Approximate values: calculated results with some random noise added.

For a NbBO4 (100)/KMgH3 (110) stack, the approximate r2SCAN+rVV10 with HSE06 band edges valence band step from the substrate to the film is about -1.99 eV.
The approximate HSE06 + SOC result for the valence band step from the second layer to the first layer of the InP/In0.625Al0.375As0.75P0.25 heterojunction grown on InP(001) is -0.05 eV.
Turning to Cu Σ11(113) GB + Cu vacancy (loose site) + S_Cu (tight site) in a 2× cell, the approximate r2SCAN (Ansatz, relaxing) segregation energy normalised per defect amounts to -0.5 eV.
In the case of Sb_Ge or Sb_Si at the Ge/Si(001) interface (1.69×10¹⁴ atoms/cm²), the energy at the substitutional site in the second Ge atomic layer relative to the main interface site from approximate DFT (r2SCAN) is 0.08 eV.
The approximate hybrid DFT (HSE06) result for the metastable (+/0) donor level below the conduction band of Si on C's site next to interstitial N in 4H-SiC (P63mc) (remark: Si_C–N_i(0) is lower with its parts further apart; Si_C–N_i can rearrange into a lower defect) is 0.68 eV.
Property: conduction band step from the bottom layer to the top layer; system: PbFI on Bi2Te3; approximate r2SCAN+rVV10 with HSE06 band edges value: 0.51 eV.
For the (0/−) acceptor level below the conduction band of a pair made of Mg at the Si position and C at the Si position (MgSi–CSi) in low quartz (silica) (remark: C_Si–Mg_Si can rearrange into a lower defect), approximate hybrid DFT (HSE06) yields 5.42 eV.
For substitutional In on the Al or Ga site at the AlAs/GaAs(001) heterointerface (1.56×10¹⁴ atoms/cm²), the solute energy relative to the main interface site (substituted for Ga, second atomic layer on the GaAs side) at the approximate DFT (r2SCAN) level of theory is 0.05 eV.
For a pair made of Lu at the Hf position and In at the Hf position (LuHf–InHf) in m-hafnium oxide (remark: the host may rearrange around In_Hf–Lu_Hf(0)), we find the approximate hybrid DFT (HSE06) E_bind for neutral pair from neutral constituents (energy cost of separating the pair) to be 1.0 eV.
